Values estimated by a neural network for possibly hypothetical materials (not simulated directly):

With ML-hybrid DFT (HSE06), we obtain for Br$_{Se}$ in Cd1 Cu2 Ge1 Se2 Te2 (Fmm2, #42) (remark: further charges may be stable) a transition level above valence band (+1/0) of 0.62 eV.

With ML-DFT (r2SCAN), we obtain for Ga1 O12 Ti3 Tl9 (Pm, #6) a formation energy of -1.79 eV/atom.